## AlRu5Ge4 [P4/mmm, No. 123]
ML-r2SCAN results
average interband ε₂ between 800 and 2500 nm: 13.5

## As3Pd3Cd2Pb [Amm2, No. 38]
ML-r2SCAN results
average interband ε₂ between 800 and 2500 nm: 41.4